Machine-learning estimates, not calculations

Formula, Method, Remark, Work of separation [J/m²]
film of cubic BP (111)A on hexagonal CuScO2 (10-10), surrogate r2SCAN+rVV10, -, 1.79
Cu (001) on ζ-Fe2N-structured V2C (110), surrogate r2SCAN+rVV10, "this method has passed no lab check, and failed one on pairs that react", 3.52
film of rhombohedral LaSb5O12 (10-14) on orthorhombic GeS (001), surrogate r2SCAN+rVV10, -, 1.18
P63/mmc Mo2GaC(10-12) on R-3m NiCl2(0001), surrogate r2SCAN+rVV10, this method failed a lab check: work of separation, 0.56
film of cubic LaPb3 (111) on tetragonal MnPd (110), surrogate r2SCAN+rVV10, -, 2.05
Pm-3m HoMg(110) on R-3m AgScO2(01-12), surrogate r2SCAN+rVV10, this method failed a lab check: work of separation, 2.9
film of chalcopyrite CuBS2 (103) on cubic BeS (110), surrogate r2SCAN+rVV10, -, 0.52
film of tetragonal CuAu (110) on hexagonal Ni3N (0001), surrogate r2SCAN+rVV10, -, 3.61
Pm-3m Pd3Sn(100) on Pnma CoB(210), surrogate r2SCAN+rVV10, -, 3.93
film of hexagonal MoC (10-10) on tetragonal InGaSb2 (001) [zincblende (100)], surrogate r2SCAN+rVV10, this method failed a lab check: work of separation, 1.75
film of tetragonal PbTiO3 (210) on cubic CdSe (110), surrogate r2SCAN+rVV10, -, 0.69
film of rhombohedral PdCoO2 (01-12) on tetragonal MoSi2 (101), surrogate r2SCAN+rVV10, -, 2.67